Surrogate-model predictions for possibly hypothetical materials (not first-principles results).

formula & symmetry & method & remark & predicted change in the smallest direct energy gap per unit volumetric strain [eV] \\
\hline
Cs2CoVS4 & Fddd & ML-r2SCAN+rVV10 & - & 0.14 \\
Ba3Al2O5Cl2 & P212121 & ML-r²SCAN & - & -4.32 \\
(H$_3$O)HSeO$_4$ & P2$_1$/c, no. 14 & ML-r2SCAN+rVV10 & - & -0.51 \\
Cd4MnSe5 & R3m & ML-r²SCAN & - & -1.98 \\
Zn2PdF6 & P-31m & ML-r²SCAN & - & -0.16 \\
SrCaMnP$_2$ & Cmc2$_1$, no. 36 & ML-r2SCAN+rVV10 & - & 2.48 \\
Al$_6$Cu$_3$OsO$_{13}$ & P$\bar{1}$, no. 2 & ML-r²SCAN & - & -0.32 \\
Sr$_6$P$_3$As & R$\bar{3}$, no. 148 & ML-r2SCAN+rVV10 & - & -1.07 \\
silver hexacyanocobaltate(III) & P$\bar{3}$1m, no. 162 & ML-r²SCAN & - & 2.12 \\
NaCrFePb$_2$F$_{11}$ & Pmc2$_1$, no. 26 & ML-r2SCAN+U & - & 0.94 \\
Na4Ni3Sb2O10 & C2/m & ML-r2SCAN+U & - & -3.53 \\
BiTeSe & P21/c & ML-r2SCAN+rVV10 & - & 2.69 \\
silver titanyl phosphate & Pnma, no. 62 & ML-r²SCAN & - & 1.76 \\
CsRb3Ag12Te8 & C2/m & ML-r²SCAN & - & 0.39 \\
Cs2LiCo(ON)6 & Fm-3m & ML-r²SCAN & - & 0.76 \\
Sc$_2$AlN$_3$ & P$\bar{3}$m1, no. 164 & ML-r²SCAN & - & 0.44 \\
K3Sm(YO3)2 & Pnma & ML-r²SCAN & 4f levels left out & -2.36 \\
C$_6$Ag$_2$O$_2$F$_4$ & P2$_1$/c, no. 14 & ML-r2SCAN+rVV10 & - & 0.34 \\
AgAu(TaO$_4$)(OH) & P$\bar{1}$, no. 2 & ML-r2SCAN+U & - & 1.01 \\
AsC$_2$N$_3$ & Pnma, no. 62 & ML-r2SCAN+rVV10 & - & 1.67 \\
Y$_2$CuGe$_2$TeO$_{11}$ & P$\bar{1}$, no. 2 & ML-r²SCAN & - & -0.41 \\
Rb$_3$AgSe$_2$ & P2$_1$/c, no. 14 & ML-r2SCAN+rVV10 & - & -2.15 \\
CsCaVS$_4$ & P2$_1$/m, no. 11 & ML-r2SCAN+rVV10 & - & 0.79 \\
GeIr$_2$Se$_5$ & P2/m, no. 10 & ML-r2SCAN+rVV10 & - & 1.17 \\
MgMnTe4 & P21/c & ML-r2SCAN+rVV10 & - & 3.50 \\
GeBi$_2$Ta$_2$O$_9$ & Cmcm, no. 63 & ML-r²SCAN & - & 2.82 \\
InSiBi & Imm2, no. 44 & ML-r2SCAN+rVV10 & - & -1.08 \\
La$_6$AlGaCu$_2$Si$_2$S$_{17}$ & P$\bar{1}$, no. 2 & ML-r²SCAN & - & 0.44 \\
Bi12In19RhO48 & R-3 & ML-r²SCAN & - & -1.73 \\
ZnHfF$_6$ & P$\bar{3}$1c, no. 163 & ML-r²SCAN & - & -0.28 \\
cadmium tetraphosphide & P4$_1$2$_1$2, no. 92 & ML-r²SCAN & - & 1.44 \\
Be$_2$OH$_2$ & Ccce, no. 68 & ML-r2SCAN+rVV10 & - & 0.27 \\